Output of a DFT surrogate for real and hypothetical materials (not first-principles results).

1. Sr₂Ni₃ (Cmcm), (110)-oriented surface: ML-r2SCAN WF 2.53 eV
2. HfMoCu (P4/nmm), (001) surface: ML-r2SCAN WF 4.03 eV